Machine-learned estimates follow: all values approximate what the named method would give, and none is a calculation or measurement. Some random noise has been added.

ML-predicted r2SCAN+rVV10 | an interface holding 7.6 atoms of O per square nanometre between Ta(110) and HfO$_2$(001) (baddeleyite type) (remark: this method failed a lab check: a work of adhesion's change between two substrates) | work of separation | about 2.3 J/m^2
ML-predicted DFT-HSE06 pair binding energy for neutral pair from neutral constituents (energy cost of separating the pair) for the N<sub>i</sub>-Hf<sub>Si</sub> complex in Si-I: 2.4 eV.
Entry for a film of Sn(100) on rock salt-type BaO(001) with C impurities at 2.2e14 cm⁻² at the interface (remark: this method failed a lab check: a work of adhesion's change between two substrates): ML-predicted r2SCAN+rVV10 relaxed separation work = 0.8 J/m^2.
The segregation energy for one Zn atom in an interstitial position at the buried interface of Y$_{0.8}$Al$_{0.2}$O$_{1.5}$-covered Si(001) (remark: an idealized interface; a learned potential made the glass), according to ML-predicted DFT-r2SCAN, is about -1.3 eV.
The relaxed work of separation (impurity left on the energetically preferred surface) obtained with ML-predicted DFT-r2SCAN for Bi(0001) on anti-CdI2-type Ta$_2$C(01$\bar{1}$2) with 1.3e15 atoms/cm² of S trapped beneath the film (remark: not checked against measurements) is about 0.1 J/m^2.
